Machine-learning estimates for materials that may not exist.

BaSr5O6 (C2/m), (10-1) surface, from the bulk band edges by ML-HSE06 hybrid DFT → VBM depth below vacuum 4.42 eV
WNbC (P3m1), (10-12)-oriented surface by ML-r2SCAN meta-GGA → WF 3.91 eV
BaInSn4 (F-43m) by ML-r2SCAN meta-GGA → formation energy per atom -0.21 eV/atom
glassy W–Si–Te (13 at.% W, 23 at.% Si and 64 at.% Te) by ML-r2SCAN+rVV10 (remark: a learned potential made the glass) → mass density 5.20 g/cm3
WTbO4Br (P-1) by ML-r2SCAN+rVV10 → CBM effective mass 1.58 mₑ
TiCuAg2O4 (Pmmn) by ML-r2SCAN+U → estimated band gap 1.27 eV
CrNb2MnS2 (P6_3/mmc) by ML-r2SCAN meta-GGA → formation energy per atom -0.66 eV/atom
SnV/a-HfO2 by ML-r2SCAN meta-GGA (remark: a learned potential made the glass; this method failed a lab check) → effective workfunction Φ_eff 4.19 eV
ordered NaSn0.5Ge0.5P (Pmc2_1) by ML-r2SCAN+rVV10 → B0 37.9 GPa
Zn2Ac3N4 (Immm), (100)-oriented surface by ML-r2SCAN meta-GGA → surface energy γ 0.91 J m-2
bilayer 3R-ReTe2 by ML-r2SCAN+rVV10 (remark: this method failed a lab check) → work of adhesion (Wad) 0.338 J m-2
trigonal TiTe2(0001) on top of hexagonal ZnO(0001)B, lattice match 3 by ML-r2SCAN+rVV10 (remark: this method failed a lab check) → ideal work of separation (W_sep) 0.63 J m-2
Cr2Si (Fddd), (101)-oriented surface by an ML model of the study of adsorption in HSE06 (starting from r2SCAN's structures) → adsorption energy E_ads of O at the HSE06 level -1.26 eV
ordered Cs0.25Rb1.75UBr6 (Cc) by ML-r2SCAN+U → formation energy per atom -1.83 eV/atom
amorphous B63K26Si11 oxide by ML-r2SCAN+rVV10 (remark: a learned potential made the glass) → mass density 2.14 g/cm3
bilayer of Ta2AgF12 by ML-r2SCAN+rVV10 (remark: this method failed a lab check) → work of adhesion (Wad) 0.259 J m-2
SrBa15Ge6Sb5 (P6/mmm) by ML-r2SCAN meta-GGA → estimated band gap 0.00 eV
Cs3Al2Sb3 (Cmcm) by ML-r2SCAN meta-GGA → estimated band gap 0.95 eV
Sn4CoMg3 (Pmm2) by ML-r2SCAN meta-GGA → estimated band gap 0.00 eV
cubic La2O3(110)/monoclinic As2Te3(001) interface by ML-r2SCAN+rVV10 with HSE06 band edges → valence-band offset (film minus the substrate) -2.15 eV
PaCs2SbO6 (Fm-3m), temperature: 300 by ML-r2SCAN meta-GGA → isotopically pure average lattice thermal conductivity at 300 K (r2SCAN, BTE) 8.6 W/mK
CdLi6Cl8 (Fm-3m), Cl self-interstitial (Cl_i) by ML-r2SCAN with HSE06 band edges (remark: further charges may be stable) → (-/0) defect level above the top of the valence band 2.57 eV
W2Cu5 (R-3m), (01-18)-oriented surface by ML-r2SCAN meta-GGA → WF 4.65 eV
Mg4Ta2Mn6Nb3C20 (Immm) by ML-r2SCAN meta-GGA → Drude plasma frequency 1.95 eV